Machine-learning estimates, not calculations

Q: What does estimated r2SCAN+rVV10 give for a cubic Ca (111)/fcc Pb (111) stack?
A: The work of separation is 1.3 J/m².

Q: What does estimated r2SCAN+rVV10 give for a cubic HfRu (100)/cubic Si (110) stack (remark: this method failed a lab check: work of separation)?
A: The work of separation is 4.96 J/m².